Surrogate-model predictions

According to ML-estimated HSE06, a complex of Nb at a Zn site and a H_i interstitial in wurtzite ZnO (P63mc) has a binding energy (positive if they attract) (Nb_Zn(+1) + H_i(+1) → Nb_Zn–H_i(+2)) of -0.43 eV. At the estimated HSE06 level, the La_Ga-Mo_Ga pair in β-Ga2O3 (remark: shallow levels aren't counted) shows an energy of the +1/0 transition above the valence band top of 3.16 eV. According to ML-predicted HSE06, a complex of B substituting for Si and Nb replacing a Si atom in β-Si3N4 (P63/m) (remark: shallow levels aren't counted) has a distance of the 0/-1 level below the conduction band of 2.07 eV. According to surrogate HSE06, Re on Si's site next to Y on Si's site in low quartz (SiO2) has a charge-conserving binding energy for Re_Si(+1) + Y_Si(-1) → Re_Si–Y_Si(0) of 1.37 eV. At the ML-HSE06 level, a nearest-neighbor pair of Li replacing a Ti atom and substitutional La on the Ti sublattice in antiferrodistortive SrTiO3 shows a binding energy in the neutral charge state of 1.05 eV. According to ML-estimated HSE06, Sr on Sn's site next to Zn on Sn's site in rutile SnO2 (P42/mnm) (remark: shallow levels aren't counted) has a -1/-2 level, VBM-referenced of 1.55 eV. At the estimated HSE06 level, Se on O's site next to interstitial H in HfO2 (Pca21) shows a binding energy of the pair in charge state +5 of -0.36 eV. According to surrogate r2SCAN, Mn_Y–V_Y pair carrying total charge -2 in Y2O3 (bixbyite) has a migration barrier of 2.53 eV.